These calculated values have been blurred a little, so none is exact

When a defect pair of Si-site Zr and Si-site C in low quartz (silicon(IV) oxide) is calculated with approximate hybrid DFT (HSE06), the pair binding energy for neutral defects (positive if bound) is 0.59 eV.

We ran approximate hybrid DFT (HSE06) on a defect pair of the O self-interstitial and Hf-site Sn in monoclinic hafnium dioxide and found that its pair binding energy for Sn_Hf^× + O_i′′ → (Sn_Hf–O_i)′′ (positive if bound) is -0.21 eV.

When Si on Al's site next to a vacancy of Al in theta-Al2O3 in C2/m is calculated with approximate hybrid DFT (HSE06) (remark: the host may rearrange around Si_Al–v_Al(-1)), the pair binding energy for Si_Al^• + V_Al′′ → (Si_Al–V_Al)′ (positive if bound) is 1.34 eV.

When C on Si's site next to interstitial C in diamond cubic Si in Fd-3m is calculated with approximate hybrid DFT (HSE06), the pair binding energy for EF at midgap (positive if bound) is 1.26 eV.